Task: estimate the ML-r²SCAN result for amorphous SiO2/HfO2 with an oxide layer of 50% Po and 50% Ta (remark: a learned potential made the glass; this method failed a lab check; the HfO2 is largely crystalline).
Answer: threshold voltage shift -0.803 V

Q: What does ML-r²SCAN give for the a-SiO<sub>2</sub>/a-HfO<sub>2</sub> heterostructure with a ternary oxide interlayer of 75 cation% B and 25 cation% Ti (remark: a learned potential made the glass; this method failed a lab check; the HfO2 is largely crystalline)?
A: The threshold voltage shift is -0.097 V.

Task: estimate the ML-r²SCAN result for the a-SiO<sub>2</sub>/a-HfO<sub>2</sub> heterostructure with a ternary oxide interlayer of 50 cation% P and 50 cation% Ti (remark: a learned potential made the glass; this method failed a lab check; the HfO2 is largely crystalline).
Answer: threshold voltage shift -0.310 V

Q: What does ML-r²SCAN give for the a-SiO<sub>2</sub>/a-HfO<sub>2</sub> interface with C–Ti oxide interlayer (cation ratio 50:50, total cation dose 3.6×10¹⁴ cm⁻²) (remark: a learned potential made the glass; this method failed a lab check; the HfO2 is largely crystalline)?
A: The threshold voltage shift is -0.274 V.